Formula & Functional & Remark & n-type Schottky barrier height [eV] \\
\hline
La$_3$Se$_4$/InP(100) interface & ML-r²SCAN with HSE06 band edges & this method failed a lab check & 0.1 \\
RhSi on GaN(10-10) & ML-r²SCAN with HSE06 band edges & this method failed a lab check & 0.9 \\
Ca5Ge3 on AlN(0001) & ML-r²SCAN with HSE06 band edges & this method failed a lab check & 2.0 \\
NbAu$_2$/GaP(100) interface & ML-r²SCAN with HSE06 band edges & this method failed a lab check & 1.2 \\
Pt$_2$Sn$_3$/AlGaN$_2$(000$\bar{1}$) interface & ML-r²SCAN with HSE06 band edges & this method failed a lab check & 2.6 \\
LaTe/Si(100) interface, with segregated Y & ML-r²SCAN with HSE06 band edges & this method failed a lab check & 0.3 \\
Pd2B on Si(110), with segregated W & ML-r²SCAN with HSE06 band edges & this method failed a lab check & 0.6 \\
Ti$_3$Pt$_5$/GaN(10$\bar{1}$0) interface & ML-r²SCAN with HSE06 band edges & this method failed a lab check & 0.7 \\
Y$_3$Ge$_5$/AlN(0001) interface & ML-r²SCAN with HSE06 band edges & this method failed a lab check & 2.3 \\
Mg$_2$Y/diamond(110) interface & ML-r²SCAN with HSE06 band edges & this method failed a lab check & 4.2 \\
Cu$_3$Se$_2$/AlN(10$\bar{1}$0) interface & ML-r²SCAN with HSE06 band edges & this method failed a lab check & 3.1 \\
VSb$_2$/AlGaN$_2$(000$\bar{1}$) interface & ML-r²SCAN with HSE06 band edges & this method failed a lab check & 1.9 \\
HfRh$_3$/AlGaN$_2$(10$\bar{1}$0) interface & ML-r²SCAN with HSE06 band edges & this method failed a lab check & 2.0 \\
HfNi$_2$Ga/CdS(000$\bar{1}$) interface & ML-r²SCAN with HSE06 band edges & this method failed a lab check & 0.4 \\
AuIn$_2$/In$_2$AsP(110) interface & ML-r²SCAN with HSE06 band edges & this method failed a lab check & 0.1 \\
ScRh$_3$/GaN(0001) interface & ML-r²SCAN with HSE06 band edges & this method failed a lab check & 1.4 \\
K on Ge(111) & ML-r²SCAN with HSE06 band edges & this method failed a lab check & 0.8 \\
CuAl$_2$/Si(111) interface & ML-r²SCAN with HSE06 band edges & this method failed a lab check & 0.6 \\
PtZn on 3C-SiC(001) & ML-r²SCAN with HSE06 band edges & this method failed a lab check & 0.7 \\
ZrGe$_2$/O-terminated diamond(110) interface & ML-r²SCAN with HSE06 band edges & this method failed a lab check & 3.6 \\
ZrB$_2$/CdSe(000$\bar{1}$) interface & ML-r²SCAN with HSE06 band edges & this method failed a lab check & 0.0 \\
V$_3$Si/ZnO(10$\bar{1}$0) interface & ML-r²SCAN with HSE06 band edges & this method failed a lab check & -0.1 \\
PtGa2 on Si(111) & ML-r²SCAN with HSE06 band edges & this method failed a lab check & 0.7 \\
Pd$_2$Ge/O-terminated diamond(110) interface & ML-r²SCAN with HSE06 band edges & this method failed a lab check & 3.5 \\